Estimates for ideal, clean interfaces

Fm3̄m Co₂FeGa (100) on a Fm3̄m Pd (111) substrate / ML-predicted r2SCAN+rVV10 / work of separation 4.64 J/m²
P6₃/mmc PtSn (101̄1) on a P6̄m2 WN (101̄0) substrate / ML-predicted r2SCAN+rVV10 / work of separation 1.43 J/m²
Cmcm Fe₃Al₂Si₄ (001) on a P2₁/m TaSe₃ (101̄) substrate / ML-predicted r2SCAN+rVV10 / work of separation 1.48 J/m²
I-4 ZnAl2Te4(100) on R-3m CuGaO2(01-12) / ML-predicted r2SCAN+rVV10 / work of separation 0.3 J/m²
P6₃/mmc Co (0001) on a P3̄m1 ZrS₂ (0001) substrate / ML-predicted r2SCAN+rVV10 (remark: this method failed a lab check: work of separation) / work of separation 1.27 J/m²
Fm3̄m Co₂FeSi (111) on a P6₃mc PbI₂ (0001) [4H polytype] substrate / ML-predicted r2SCAN+rVV10 (remark: this method failed a lab check: work of separation) / work of separation 0.95 J/m²
Fm3̄m CoSi₂ (110) on a Fm3̄m Rh (110) substrate / ML-predicted r2SCAN+rVV10 / work of separation 4.79 J/m²
Ibam V₆Si₅ (110) on a Pm3̄m LiTl (111) substrate / ML-predicted r2SCAN+rVV10 / work of separation 1.82 J/m²
C2/c Y2MoO6(010) on P-31m BaSb2O6(10-11) / ML-predicted r2SCAN+rVV10 / work of separation 1.49 J/m²
P3̄m1 CaMg₂Sb₂ (101̄1) on a F4̄3m ZnTe (110) substrate / ML-predicted r2SCAN+rVV10 / work of separation 0.32 J/m²
I4/mcm TiSb₂ (101) on a Fdd2 Y₃Ge₅ (010) substrate / ML-predicted r2SCAN+rVV10 / work of separation 1.54 J/m²
Pm3̄m TbZn (100) on an I4/mcm Co₂B (211) substrate / ML-predicted r2SCAN+rVV10 / work of separation 3.89 J/m²
Al-terminated V₂AlC (0001) (211 MAX structure)–La (001) interface / ML-predicted r2SCAN+rVV10 (remark: this method has passed no lab check, and failed one on pairs that react) / work of separation 2.24 J/m²
P3̄m1 TiTe₂ (0001) on a Fm3̄m Al (111) substrate / ML-predicted r2SCAN+rVV10 / work of separation 0.61 J/m²
Pnma LaCrO₃ (100) on a Cmc2₁ HfGeTe₄ (010) substrate / ML-predicted r2SCAN+rVV10 / work of separation 0.44 J/m²
F4̄3m GaAs (111)B on a Cmc2₁ Cs₂Se₃ (110) substrate / ML-predicted r2SCAN+rVV10 / work of separation 0.72 J/m²